Rough figures, taken from calculations and perturbed at random

Q: What does approximate HSE06 give for Mg on B's site next to a vacancy of N in c-BN (remark: v_N can rearrange into a lower defect)?
A: The binding energy (positive if they attract) (between neutral defects) is 7.73 eV.

Q: What does approximate HSE06 give for the W_Hf-Y_Zr pair in Hf0.5Zr0.5O2 in hafnia's polar orthorhombic form, with Hf and Zr in alternate (001) planes?
A: The energy lowering upon pairing, W_Hf(+2) + Y_Zr(-1) → W_Hf–Y_Zr(+1) is 0.53 eV.

Q: What does approximate HSE06 give for carbon in place of one oxygen atom next to fluorine replacing an oxygen atom in β-Ga2O3 (remark: the host may rearrange around C_O–F_O(+3); the host may rearrange around C_O(+2))?
A: The fixed-charge binding energy (q = +3) is 0.08 eV.

Task: estimate the approximate HSE06 result for the O_N-H_i complex in wurtzite AlN.
Answer: binding energy (positive if they attract) (Fermi level at the conduction band's bottom) -0.06 eV

Task: estimate the approximate HSE06 result for a Mg_Ga substitution paired with Mg substituting for Ga in wurtzite GaN (space group P63mc).
Answer: binding energy for all-neutral constituents -0.2 eV

Task: estimate the approximate HSE06 result for a single S atom replacing O as a nearest neighbour of the Na_Zn substitutional defect in wurtzite ZnO (remark: Na_Zn–S_O(+5) can rearrange into a lower defect; the host may rearrange around Na_Zn–S_O(+5); Na_Zn–S_O(+5) may not be converged; a level of Na_Zn may be missing; the host may rearrange around S_O(+2)).
Answer: binding energy for E_F pinned at the valence band's top 4.65 eV

Task: estimate the approximate HSE06 result for Sr on Hf's site next to Sr on Hf's site in HfO2 (space group Pca21) (remark: the host may rearrange around Sr_Hf–Sr_Hf(+2); the host may rearrange around Sr_Hf(+1)).
Answer: energy gain upon Sr_Hf(+1) + Sr_Hf(+1) → Sr_Hf–Sr_Hf(+2) 0.27 eV

Q: What does approximate HSE06 give for the Ge_Si-Sb_Si complex in diamond cubic Si?
A: The binding energy (positive if they attract) (Fermi level at the conduction band's bottom) is -0.47 eV.

Task: estimate the approximate HSE06 result for the first-neighbour pair formed by substitutional Si on the As site and Si substituting for As in zinc-blende BAs.
Answer: pair binding energy at total charge -1 -0.28 eV

Task: estimate the approximate HSE06 result for a complex of B on the C sublattice and the O-on-C substitution at nearest-neighbour separation in diamond.
Answer: binding energy in the neutral charge state 4.91 eV

Task: estimate the approximate HSE06 result for the nearest-neighbour configuration of the Cl_C substitutional defect and C at a site normally held by Si in 4H-SiC (remark: C_Si–Cl_C can rearrange into a lower defect).
Answer: reaction energy gain for C_Si(0) + Cl_C(+3) → C_Si–Cl_C(+3) 1.39 eV

Q: What does approximate HSE06 give for one H atom in an interstitial position as a nearest neighbour of N substituting for O in cubic Y2O3 (space group Ia-3)?
A: The binding energy in the neutral charge state is 4.5 eV.

Task: estimate the approximate HSE06 result for F substituting for O paired with an O vacancy in alpha-BeO.
Answer: energy gain upon F_O(0) + v_O(0) → F_O–v_O(0) 0.85 eV

Q: What does approximate HSE06 give for the nearest-neighbour configuration of a single In vacancy and substitutional N on the O site in InGaZnO4 (space group P2/m) (an ordered alloy) (remark: N_O–v_In(+2) may not be converged; the host may rearrange around N_O(+2); the host may rearrange around v_In(0))?
A: The complex binding energy, N_O(+2) + v_In(0) → N_O–v_In(+2) is 6.33 eV.

Task: estimate the approximate HSE06 result for Y on Ca's site next to a vacancy of F in fluorite CaF2.
Answer: binding energy at E_F = mid-gap -0.44 eV

Q: What does approximate HSE06 give for N on O's site next to a vacancy of La in rhombohedral LaAlO3 (space group R-3c)?
A: The binding energy (positive if they attract) (N_O(+3) + v_La(-2) → N_O–v_La(+1)) is 3.56 eV.